Machine-learning estimates, not calculations

The Mn$_{\mathrm{i}}$–S$_{\mathrm{C}}$ pair in C (#227) was studied in ML-estimated HSE06 hybrid DFT, where its binding energy E$_b$ ((S$_{\mathrm{C}}$-Mn$_{\mathrm{i}}$)$^{+1}$ formed from S$_{\mathrm{C}}^{0}$ + Mn$_{\mathrm{i}}^{+1}$, isolated defects minus complex) equals 2.45 eV.

Within ML-r2SCAN meta-GGA, interstitial Fe (Fe$_{\mathrm{i}}$) diffusion in ZnO (q=0) is found to have a migration barrier of 0.68 eV.